# Machine-learning estimates for materials that may not exist (not calculations)

With an ML model of a dielectric-dependent hybrid + SOC, we obtain for the KTa0.75Sb0.25O3/PbHfO3 heterojunction on a (001) LaScO3 substrate (remark: this method failed a lab check) a hole barrier from the first layer into the second of -1.04 eV.

With ML-DFT (r2SCAN), we obtain for Sr18In2Ga6Fe5Pd15 in #65 an energy of formation of -0.51 eV/atom.

With ML-DFT (r2SCAN), we obtain for La9Sn3Ir3O8 in #81 an energy of formation of -2.52 eV/atom.

With ML-r2SCAN+rVV10, we obtain for glassy Ge23Si10Sb19S48 (remark: a learned potential made the glass) a Young's modulus of 25.0 GPa.

Calculations on a MoS2 (0001) (P63/mmc)/Ba3P4 (010) (Fdd2) heterostructure with ML-r2SCAN+rVV10 with HSE06 band edges yield a valence offset (film less substrate) of -0.69 eV.

With ML-DFT (r2SCAN), we obtain for Ca7SnNb8F48 in P-1 a mean electron mass of 23.0 m_e.

With ML-DFT (r2SCAN), we obtain for amorphous Ca62Ti28Cu10 (remark: a learned potential made the glass) a density of 2.28 g/cm³.

Calculations on Y4Ga4SiIr2Ru in #38 with ML-DFT (r2SCAN) yield a bulk modulus of 113 GPa.